Estimated by a model fitted to DFT

formula, method, work of separation [J/m²]
Fm-3m CeO2(111) on C2/m As2Te3(100), ML-r2SCAN+rVV10, 0.25
OsAl2(101) on a Li2PdO2(001) substrate, ML-r2SCAN+rVV10, 1.83